## Sc2TiO5 (space group No. 14), 300 K
ML-r2SCAN results
phonon thermal conductivity of the isotopically pure crystal: 4.9 W/(m·K)

## MgAlBS4 (space group No. 82)
ML-r2SCAN+rVV10 results
average lattice thermal conductivity κ_L at 300 K without isotope scattering (Boltzmann transport equation, r2SCAN): 12.9 W/(m·K)

## α-Sr2P2O7, temperature: 300
ML-r2SCAN results
average lattice thermal conductivity κ_L at 300 K without isotope scattering (Boltzmann transport equation, r2SCAN): 1.56 W/(m·K)

## ScB3S6 (space group No. 150), 300 K
ML-r2SCAN+rVV10 results
phonon thermal conductivity of the isotopically pure crystal: 4.9 W/(m·K)

## PbZrO3 (space group No. 216), temperature: 300
ML-r2SCAN results
average lattice thermal conductivity κ_L at 300 K without isotope scattering (Boltzmann transport equation, r2SCAN): 2.01 W/(m·K)

## CaSe2O5 (space group No. 60), 300 K
ML-r2SCAN results
phonon thermal conductivity of the isotopically pure crystal: 1.14 W/(m·K)

## Be2PoSe (space group No. 38), temperature: 300
ML-r2SCAN+rVV10 results
average lattice thermal conductivity κ_L at 300 K without isotope scattering (Boltzmann transport equation, r2SCAN): 30.4 W/(m·K)

## MgZnCdHgSe4 (space group No. 1)
ML-r2SCAN+rVV10 results
average lattice thermal conductivity κ_L at 300 K without isotope scattering (Boltzmann transport equation, r2SCAN): 1.43 W/(m·K)